Li3UN3 (I4mm) / ML-HSE / estimated bandgap energy 2.33 eV
AuSn4Te2Se (P2/m) / ML-r²SCAN / bulk modulus 55 GPa